Estimates, from a fitted model

For each compound: ML-estimated Young's modulus E [gigapascals]; ML-estimated Debye temperature [K]
Mn0.6195V0.2655Cr0.112O0.0018 | 197, 456
ScSe2 (P6/mmm, No. 191) | 73, 266
Cu2Al0.07Si0.93Se3 | 65, 258
Mg2Si0.95Ge0.05 | 107, 573
Nb0.08V0.92C0.88 | 443, 873
Hf0.6Zr0.4TiNb (Im-3m, No. 229) | 76, 198
Hf2Fe2PC3 | 296, 472
Zr2V2BrO3 | 146, 385
Zr4AlC3 | 280, 599
B4Si (R-3m) | 329, 1112
Ta4AgC3 | 300, 387
Pt0.19Cu0.81 | 154, 314
TiP2 | 238, 641
Ta0.5P0.5NbCr2O8 | 242, 576
Hf2Se (dihafnium selenide) | 166, 289
Y2Zr2O7 (yttrium zirconate) | 233, 582
Ta0.33Fe0.3283Co0.0067Al0.335 | 247, 398
PrB2Ni2N | 211, 467
Er0.94Y0.06 | 69, 189
Pr2Ge2O7 | 140, 423
K3Co2P3O11 | 60, 391
NdMnSi0.75Ge0.25 | 116, 310
Nb2CO | 317, 457
Ti4GaN3 | 315, 699